Estimates, from a fitted model

Columns: ML-estimated hardness [GPa]; ML-estimated bulk modulus [GPa]; ML-estimated Debye temperature [K]
HFeMnSi: 7.2 148 554
intermetallic CeV2: 2.51 74 184
KAs10 [Im-3]: 2.25 21.6 196
gadolinium chromium silicide GdCr2Si2: 6.5 94 405
C0.5Bi0.6Ti0.4Mn0.5O3: 3.58 97 365
magnesium copper germanide MgCuGe: 5.2 85 364
Pd0.99Rh0.01: 0.62 192 276
strontium indium nickel sulfide SrIn2Ni3S4: 3.48 65 272
Mn0.97Pt0.03: 6.0 128 416
La3Nd5O12: 6.2 128 359
BH5Ir2O7: 6.7 95 411
LiMgSn0.96Al0.04Pd: 2.51 78 304
B6Ru5: 15.7 320 668
Ti0.182Nb0.078Hf0.37Zr0.37NiSn: 6.6 127 367
ytterbium aluminum silicide YbAl3Si3 [P6_3/mmc]: 5.8 74 394
TiAg2: 1.41 114 277